These calculated values have been blurred a little, so none is exact

Crystal	Symmetry	System	Theory	Remark	Result
litharge-type SnO	-	complex of substitutional Na on the Sn sublattice and a vacancy on the O site	approximate HSE06	-	fixed-charge binding energy (q = +1) 0.72 eV
monoclinic HfO2	-	nearest-neighbour configuration of the S_O substitutional defect and the Al_Hf substitutional defect	approximate HSE06	a level of Al_Hf–S_O may be missing	binding energy (positive if they attract) (Al_Hf(-1) + S_O(+4) → Al_Hf–S_O(+3)) 3.99 eV
4H-silicon carbide	#186	complex formed by antisite Si on the C sublattice and vanadium at the Si position	approximate HSE06	-	binding energy ((Si_{C}-vanadium_{Si})⁺ from Si_{C}⁰ + vanadium_{Si}⁺, positive means attraction) 1.18 eV
cubic BAs	-	C_As-V_B pair	approximate HSE06	-	energy released by the reaction C_As(-1) + v_B(-1) → C_As–v_B(-2) -0.25 eV